| crystal | space group | theory | remark | result |
|---|---|---|---|---|
| Ba2Ni3PtSb4 | P-4m2 | ML-r²SCAN | - | minimum unscreened ħω_p over polarizations 2.36 eV |
| Sr2GaNbO6 | C2/m | ML-r²SCAN | - | integrated IR intensity (strongest peak) 2013 km/mol |
| Li5VO4F2 | Amm2 | ML-r²SCAN | - | polaronic binding energy of a hole 427 meV |
| Pm-3m SrTl(110)/R3m InSe(0001) interface | - | ML-r2SCAN+rVV10 with HSE06 band edges | this method failed a lab check | hole barrier height 1.09 eV |